Surrogate-model predictions (not calculations):

When Sr0.5Pb0.5Hf0.75Sn0.25O3/LaScO3 grown on BiScO3(001) is calculated with an ML model of a dielectric-dependent hybrid + SOC (remark: this method failed a lab check), the VBM of Sr0.5Pb0.5Hf0.75Sn0.25O3 relative to LaScO3 is 0.7 eV.

When FeAsO4 in P-1, No. 2 is calculated with ML-r2SCAN+U and HSE06, the electronic part of the relative permittivity (ε_el) is 3.5.

We ran ML-HSE06 + SOC on InP/In0.8125Ga0.1875As0.5Sb0.5 grown on GaSb(001) (remark: this method failed a lab check) and found that its CBM of In0.8125Ga0.1875As0.5Sb0.5 relative to InP is -0.1 eV.

When the (1 0 0) facet of Rb2(N3)Br in P4/mbm, No. 127 is calculated with ML-DFT (r2SCAN), the ionization potential is 5.1 eV.

When the (0 0 1) facet of InTaO4 in P2/c, No. 13 (from the bulk band edges) is calculated with ML-DFT (r2SCAN), the ionization potential is 7.5 eV.

We ran ML-r2SCAN+rVV10 on Ca3Ti2O7 (100) (Cmc2_1) on a Ga2O3 (100) (C2/m) substrate (remark: this method failed a lab check) and found that its work per unit area to separate the interface into two free surfaces is 1.5 J/m2.

We ran ML-DFT (r2SCAN) on (TiO2)0.83(TeO2)0.17 glass (remark: a learned potential made the glass) and found that its static relative permittivity ε_r is 29.

We ran ML-r2SCAN+rVV10 on HoAs (100) (Fm-3m) on a GeTe (11-20) (R3m) substrate (remark: this method failed a lab check) and found that its work per unit area to separate the interface into two free surfaces is 0.7 J/m2.